These calculated values have been blurred a little, so none is exact

crystal & system & functional & result \\
\hline
monoclinic HfO2 & interstitial Na atom in the +1 charge state & approximate HSE06 & migration barrier (within the (-1 0 2) plane) 2.66 eV \\
theta-Al2O3 & complex of F occupying one O site and an interstitial H atom at nearest-neighbour separation & approximate HSE06 & energy released by the reaction F_O(+1) + H_i(+1) → F_O–H_i(+2) -0.55 eV \\